Machine-learning estimates, not calculations

According to estimated HSE06 hybrid DFT, Al on Ge's site next to Zn on Si's site in zinc-blende SiGe (F-43m) (an ordered alloy) has a binding energy Eb (positive = bound) for Al(Ge)⁻ + Zn(Si)⁰ -> (Al(Ge)-Zn(Si))⁻ of 0.38 eV.
At the ML-predicted HSE06 hybrid DFT level, the N(O)–B(Ga) complex in beta-gallium sesquioxide shows a binding energy Eb (positive = bound) for B(Ga)⁺ + N(O)⁴⁺ -> (B(Ga)-N(O))⁵⁺ of 1.51 eV.
According to ML-HSE06 hybrid DFT, the Lu(In)–Ca(Ga) complex in CuAu-I ordered In₀.₅Ga₀.₅As (ordered alloy phase) has a binding energy Eb (positive = bound) for neutral defects of -0.05 eV.
At the surrogate HSE06 hybrid DFT level, Ga on Mg's site next to interstitial Cr in MgO (Fm-3m) shows a binding energy Eb (positive = bound) for EF at the VBM of -1.14 eV.
At the ML-HSE06 hybrid DFT level, the Mo(Al)–Cl(O) complex in alpha-aluminum(III) oxide (R3̄c) shows a binding energy Eb (positive = bound) for Cl(O)⁺ + Mo(Al)²⁻ -> (Cl(O)-Mo(Al))⁻ of 1.83 eV.
At the ML-HSE06 hybrid DFT level, Lu on Si's site next to interstitial H in α-quartz SiO2 (P3221) shows a binding energy Eb (positive = bound) for Lu(Si)⁻ + Hᵢ⁺ -> (Lu(Si)-Hᵢ)⁰ of 2.16 eV.
According to ML-HSE06 hybrid DFT, Li on Al's site next to interstitial Ni in wurtzite AlN (P63mc) has a binding energy Eb (positive = bound) for Li(Al)²⁻ + Niᵢ⁺ -> (Li(Al)-Niᵢ)⁻ of 2.12 eV.
According to ML-HSE06 hybrid DFT, Bi on Si's site next to Ti on Si's site in diamond cubic Si (Fd-3m) has a binding energy Eb (positive = bound) for Bi(Si)⁺ + Ti(Si)⁰ -> (Bi(Si)-Ti(Si))⁺ of 0.21 eV.
At the ML-estimated HSE06 hybrid DFT level, the Liᵢ–Clᵢ complex in 4H-carborundum shows a binding energy Eb (positive = bound) for neutral defects of 2.67 eV.
According to estimated HSE06 hybrid DFT, the Naᵢ–C(Ge) complex in diamond-cubic germanium has a binding energy Eb (positive = bound) for C(Ge)⁰ + Naᵢ⁺ -> (C(Ge)-Naᵢ)⁺ of -0.13 eV.
At the ML-predicted HSE06 hybrid DFT level, the Mnᵢ–Mg(C) complex in carbon (Fd3̄m) shows a binding energy Eb (positive = bound) for Mg(C)⁰ + Mnᵢ⁺ -> (Mg(C)-Mnᵢ)⁺ of 4.95 eV.
According to ML-estimated HSE06 hybrid DFT, the Liᵢ–La(Be) complex in wurtzite beryllium monoxide (P6₃mc) has a binding energy Eb (positive = bound) for EF at the CBM of 1.26 eV.